Surrogate-model predictions for possibly hypothetical materials

| compound | space group | functional | remark | minimum lattice thermal conductivity [W/(m·K)] |
|---|---|---|---|---|
| B2MgMnO6 | P2 | ML-r²SCAN+U | - | 2.50 |
| scandium copper silicide Sc3Cu4Si4 | Immm | ML-r²SCAN | probably metallic, and in good metals electrons carry most of the heat | 1.41 |
| YCr2SiN | Cmcm | ML-r²SCAN | probably metallic, and in good metals electrons carry most of the heat | 1.40 |
| MgAg2Ge4S10 | P212121 | ML-r²SCAN | - | 0.538 |